* K₂PuCl₄F₂ [C2/m]: ML-r2SCAN+rVV10 predicted bandgap energy 1.4 eV
* ZnCO₃ [R3̄c], nitrogen at the oxygen position (N_O): ML-HSE (remark: further charges may be stable) acceptor ionization energy (0/-1) 2.4 eV
* tin cadmium telluride (SnCdTe₂) [R3̄m]: ML-r2SCAN+rVV10 shear modulus G 23 GPa
* N-terminated Ta₂N(1̄21̄1)/Ir(001) interface: ML-r2SCAN+rVV10 (remark: this method failed a lab check) ideal work of separation 4.9 J m⁻²